According to ML-r2SCAN+rVV10, rhombohedral La$_8$CSe$_4$S$_3$ (R$\bar{3}$m, No. 166) has a rigidity modulus of 43.7 GPa.
According to ML-r2SCAN meta-GGA, Ti16GaGe31 (C2) has a rigidity modulus of 87 GPa.